Estimates for ideal, clean interfaces

Crystal, Functional, Remark, Work of separation [J/m²]
film of Sr(001) on B-ended TiB2(0001), ML-r2SCAN+rVV10, "this method has passed no lab check, and failed one on pairs that react", 3.01
film of TaB(010) (Cmcm) on W5Si3(110) (I4/mcm), ML-r2SCAN+rVV10, -, 5.18
Pm-3m LaPd3(110) on Fm-3m SrS(100), ML-r2SCAN+rVV10, this method failed a lab check: work of separation, 1.22
film of NbIr3(110) (Pm-3m) on NbIr(101) (P4/mmm), ML-r2SCAN+rVV10, -, 5.06
P-3m1 TiSe2(0001) on P4/mbm Mo3B2(201), ML-r2SCAN+rVV10, -, 1.35
film of Cu2S(100) (P4_32_12) on NaInSe2(01-12) (R-3m), ML-r2SCAN+rVV10, -, 0.47
P-3m1 PtS2(0001) on Pnma Cd2GeAs4(100), ML-r2SCAN+rVV10, -, 0.45
film of ThN(100) (Fm-3m) on TaB(111) (Cmcm), ML-r2SCAN+rVV10, -, 2.86
film of Ag(110) (Fm-3m) on TmNiSb(110) (F-43m), ML-r2SCAN+rVV10, this method failed a lab check: work of separation, 1.82
film of Co(0001) on MoB2(10−14), ML-r2SCAN+rVV10, "this method has passed no lab check, and failed one on pairs that react", 3.96
film of Ta2C(01-11) (P-3m1) on NbN(10-12) (P-6m2), ML-r2SCAN+rVV10, -, 3.72
film of YB12(111) (Fm-3m) on CoSn2(110) (I4/mcm), ML-r2SCAN+rVV10, -, 2.77
film of NbAu2(10-10) (P6/mmm) on PdCoO2(0001) (R-3m), ML-r2SCAN+rVV10, -, 5.5
film of ErAs(100) (Fm-3m) on V8N(100) (P4_2/mnm), ML-r2SCAN+rVV10, -, 2.95
film of YSi2(10-10) (P6/mmm) on NaMgAs(001) (P4/nmm), ML-r2SCAN+rVV10, this method failed a lab check: work of separation, 0.46
film of V(110) (Im-3m) on Co2B(211) (I4/mcm), ML-r2SCAN+rVV10, -, 5.91